ML-r2SCAN shifted to the HSE06 gap predicts that B5Be8IN10 (Imma, No. 74) has a threshold energy for direct absorption of 1 per micrometer of 5.17 eV.
ML-r2SCAN shifted to the HSE06 gap gives As2CsH5O8 (P21/c, No. 14) a threshold energy for direct absorption of 1 per micrometer of 6.59 eV.
ML-r2SCAN+U shifted to the HSE06 gap gives AsO9PbV3 (R3, No. 146) a threshold energy for direct absorption of 1 per micrometer of 2.91 eV.
ML-r2SCAN+rVV10 shifted to the HSE06 gap predicts that K2RbS4Sb (Pm, No. 6) has a threshold energy for direct absorption of 1 per micrometer of 3.40 eV.
ML-r2SCAN shifted to the HSE06 gap+SOC predicts that FH2STl (Pmma, No. 51) has a threshold energy for direct absorption of 1 per micrometer of 3.40 eV.
ML-r2SCAN shifted to the HSE06 gap predicts that AlCaS4Sc (Cc, No. 9) has a threshold energy for direct absorption of 1 per micrometer of 3.25 eV.
ML-r2SCAN+rVV10 shifted to the HSE06 gap gives BaS3Sr2 (P-3m1, No. 164) a threshold energy for direct absorption of 1 per micrometer of 3.59 eV.
ML-r2SCAN shifted to the HSE06 gap predicts that F3K (P212121, No. 19) has a threshold energy for direct absorption of 1 per micrometer of 4.49 eV.
ML-r2SCAN+rVV10 shifted to the HSE06 gap predicts that BiFO (P63mc, No. 186) has a threshold energy for direct absorption of 1 per micrometer of 4.58 eV.
ML-r2SCAN shifted to the HSE06 gap gives BaBrCCaClN2 (P-1, No. 2) a threshold energy for direct absorption of 1 per micrometer of 5.78 eV.
ML-r2SCAN+rVV10 shifted to the HSE06 gap gives ordered RhTeBr0.5Cl0.5 (Cm, No. 8) a threshold energy for direct absorption of 1 per micrometer of 1.71 eV.
ML-r2SCAN shifted to the HSE06 gap predicts that LuAu3F12 (Pn-3) has a threshold energy for direct absorption of 1 per micrometer of 4.50 eV.